Crystal, Symmetry, Functional, Result
Hf3As2Rh, No. 11, ML-r2SCAN, E_coh with spin-orbit coupling 5.9 eV atom⁻¹
Mn3GaN, Pm-3m, ML-r2SCAN+rVV10, phonon free energy F_ph(600 K) -104 meV/atom